Machine-learning estimates, not calculations

The complex formed by substitutional F on the Si site and substitutional Ti on the Si site in 4H-SiC (P6_3mc, No. 186) was studied in estimated HSE06, where its complex binding energy for F_Si′ + Ti_Si^{×} → (F_Si–Ti_Si)′ (positive = bound) equals 1.08 eV.